InAs/In0.4375Al0.3125Ga0.25As0.25P0.75 on In0.3125Ga0.6875As(001) was studied in ML-HSE06 + spin-orbit coupling (remark: this method failed a lab check), where its band offset CBM(In<sub>0.4375</sub>Al<sub>0.3125</sub>Ga<sub>0.25</sub>As<sub>0.25</sub>P<sub>0.75</sub>) − CBM(InAs) equals 0.88 eV.
Within ML-DD-RSH-CAM, interstitial O in CaH2V2O7 in C2/c (remark: further charges may be stable) is found to have a (0/+) level relative to the valence band maximum of 3.07 eV.
Rb<sub>8</sub>Mo<sub>3</sub>O<sub>12</sub>(SbO<sub>4</sub>) in P-1 was studied in ML-HSE, where its estimated band gap E<sub>g</sub> equals 2.18 eV.
K<sub>8</sub>OsO<sub>6</sub> in R-3 (evaluated at temperature T = 300 K) was studied in ML-r2SCAN+rVV10, where its isotope-pure lattice thermal conductivity (LTC) equals 1.34 W m-1 K-1.
Within ML-r2SCAN+U, Ba<sub>3</sub>Fe<sub>2</sub>TeO<sub>9</sub> in P-3c1 is found to have a hole eff. mass of 3.4 mₑ.
Within ML-r²SCAN, Ti<sub>5</sub>YBr<sub>9</sub> in Cmcm is found to have a compression modulus of 17.9 GPa.
Within ML-r²SCAN, the (01-12) surface of CsHf4ON5 in R-3m is found to have a VBM depth below vacuum of 3.68 eV.
The (001) facet of Na<sub>2</sub>Ge<sub>2</sub>O<sub>5</sub> (sodium digermanate) in P2<sub>1</sub>/c was studied in ML-r²SCAN, where its VBM depth below vacuum equals 5.45 eV.
Within ML-r2SCAN+U, Sr<sub>2</sub>CoCrO<sub>6</sub> in Cm is found to have an estimated band gap E<sub>g</sub> of 0.16 eV.
BaN4O12Sr in Aem2, No. 39 was studied in ML-r²SCAN, where its static dielectric constant κ equals 5.42.
Within ML-r2SCAN+rVV10, the interface between Ru(0001) and Nb<sub>2</sub>C(01−11) (remark: this method failed a lab check) is found to have a work of interfacial separation per unit area of 4.68 J/m².
Within ML-r2SCANh, Pt<sub>2</sub>W<sub>3</sub>O<sub>12</sub> in Cmm2 is found to have an electronic contribution to the dielectric constant of 6.86.